Estimated by a model fitted to DFT

With ML-predicted HSE06, we obtain for O at a C site next to a Sc atom occupying a C site in 3C-SiC a binding energy (attraction positive) for O_C(0) + Sc_C(-1) → O_C–Sc_C(-1) of 1.57 eV.

Calculations on the nearest-neighbour configuration of Mo at a site normally held by Zn and one S atom in place of a host O atom in wurtzite ZnO (space group P63mc) with estimated HSE06 yield an equilibrium binding energy at mid-gap of -0.04 eV.

With ML-estimated HSE06, we obtain for the As_Si substitutional defect directly beside Hf at a site normally held by Si in α-quartz SiO2 an energy released by the reaction As_Si(+1) + Hf_Si(0) → As_Si–Hf_Si(+1) of 0.26 eV.

Calculations on La on Ga's site next to Te on O's site in β-Ga2O3 with ML-predicted HSE06 yield a neutral complex dissociation energy of 0.09 eV.

With ML-predicted r2SCAN, we obtain for Cu on interstitial sites carrying total charge 0 in Al2O3 (space group C2/m) (θ-phase) a diffusion barrier of 0.1 eV.

Calculations on the first-neighbour pair formed by an extra H atom between lattice sites and As occupying one Zr site in HfZrO4 (space group Pc) (an ordered alloy) with ML-HSE06 yield a binding energy for E_F pinned at the conduction band's bottom of -2.92 eV.

With estimated HSE06, we obtain for the Y_Sc-V_Sc pair [-3] in Sc2O3 (space group Ia-3) (bixbyite) a migration barrier of 2.84 eV.

Calculations on interstitial As with charge +5 in SrTiO3 (space group I4/mcm) (tetragonal) with ML-predicted r2SCAN yield a migration barrier of 1.84 eV.

Calculations on the nearest-neighbour pair of a single Sb atom replacing Si and interstitial Mn in silicon with estimated HSE06 yield a neutral binding energy of 0.2 eV.

With ML-estimated HSE06, we obtain for a Sn-on-In substitution adjacent to the vanadium interstitial in ZB InP a complex binding energy for neutral defects (energy released on pairing) of 0.27 eV.

Calculations on a complex of the Ge-on-Al substitution and the Ta-on-Al substitution at nearest-neighbour separation in 2H-AlN with ML-predicted HSE06 yield a charge-conserving binding energy for Ge_Al(-1) + Ta_Al(+1) → Ge_Al–Ta_Al(0) of 1.6 eV.

Calculations on the Sr_Ga-H_i pair in zinc-blende GaP with ML-estimated HSE06 (remark: shallow levels aren't counted) yield an energy of the 0/-2 transition below the conduction band bottom of 0.32 eV.

With estimated HSE06, we obtain for Ba on Zr's site next to Y on Zr's site in monoclinic ZrO2 (remark: shallow levels aren't counted) a +2/+1 level relative to the VBM of 0.31 eV.

With ML-HSE06, we obtain for Be occupying one Ga site with a single As atom replacing Ga as its nearest neighbour in zinc-blende GaSb (remark: shallow levels aren't counted) a CBM-referenced depth of ε(+1/0) of 0.32 eV.

Calculations on a complex of a vanadium interstitial and a substitutional Si atom in alpha-Ge with ML-estimated HSE06 hybrid DFT yield a binding energy of the complex (energy released on pairing) for E_F at the CBM of 0.13 eV.

With surrogate HSE06, we obtain for Ga at a site normally held by Zn immediately neighbouring one P atom in place of a host Zn atom in crystalline InGaZnO4, with Ga and Zn ordered in rows a complex binding energy, Ga_Zn(+1) + P_Zn(+1) → Ga_Zn–P_Zn(+2) of -0.21 eV.